Surrogate-model predictions for possibly hypothetical materials (not calculations):

ML-DFT (r2SCAN) run on YTa₂O₅N (space group P2₁) finished: low-frequency dielectric constant = 32.8
ML-DFT (r2SCAN) run on CaMg₃Zn₄Si₈As₁₆ (space group I4̄) finished: low-frequency dielectric constant = 13.0
ML-r2SCAN and r2SCAN+rVV10 run on C₉H₁₀ClN₃O (space group P1̄) finished: low-frequency dielectric constant = 4.12
ML-DFT (r2SCAN) run on Cs₃W₂O₆Br₃ (space group P6₃/mmc) finished: low-frequency dielectric constant = 6.26
ML-r2SCAN+U, with PBEsol+U's ε∞ run on SrBi₄Si₃O₁₃ (space group P6₃) finished: low-frequency dielectric constant = 26.6
ML-DFT (r2SCAN) run on Ca₉Zn₃Hg₂N₄O₂₄ (space group Pmn2₁) finished: low-frequency dielectric constant = 11.5
ML-r2SCAN+U and HSE06 run on MnTaO₃·2H₂O (space group P2₁/c) finished: low-frequency dielectric constant = 13.3
ML-r2SCAN+U and HSE06 run on Sr₆Co₄O₁₃ (space group C2/m) finished: low-frequency dielectric constant = 18.4
ML-r2SCAN0 run on La3ThV4O12 (space group P1) finished: low-frequency dielectric constant = 23.3
ML-r2SCAN and r2SCAN+rVV10 run on Hg5Zn7S12 (space group I-4) finished: low-frequency dielectric constant = 12.8
ML-DFT (r2SCAN) run on MgF₃ (space group R3̄c) finished: low-frequency dielectric constant = 5.54
ML-r2SCAN+U and HSE06 run on SGe₂O₆ (space group C2/c) finished: low-frequency dielectric constant = 7.1
ML-DFT (r2SCAN) run on ZnW₂O₇ (space group P2₁) finished: low-frequency dielectric constant = 17.9
ML-r2SCAN and r2SCAN+rVV10 run on Mg₂TeS (space group I4̄2d) finished: low-frequency dielectric constant = 7.1
ML-r2SCAN+U and HSE06 run on Be₅O₆ (space group C2/m) finished: low-frequency dielectric constant = 6.41
ML-r2SCAN and HSE06 run on SrCd₄AgSn₆TeO₂₂ (space group P1̄) finished: low-frequency dielectric constant = 14.0
ML-DFT (r2SCAN) run on Sr3ZnO4 (space group I4/mmm) finished: low-frequency dielectric constant = 33.3
ML-DFT (r2SCAN) run on Li₃ZrPd₃F₁₄ (space group P2₁/c) finished: low-frequency dielectric constant = 7.4
ML-r2SCAN+U and HSE06 run on CaFeTaO₅ (space group C2/c) finished: low-frequency dielectric constant = 33.6
ML-r2SCANh run on SrGa₂As₂O (space group P6₃mc) finished: low-frequency dielectric constant = 12.2
ML-r2SCANh run on TlAgO₂ (space group R3̄m) finished: low-frequency dielectric constant = 11.1
ML-DFT (r2SCAN) run on potassium tetraperoxoniobate (space group I4̄2m) finished: low-frequency dielectric constant = 9.7
ML-HSEsol run on Cd₂SiGeP₄ (space group I4̄) finished: low-frequency dielectric constant = 11.7
ML-DFT (r2SCAN) run on Li₁₁TiAs₅ (space group Cm) finished: low-frequency dielectric constant = 15.5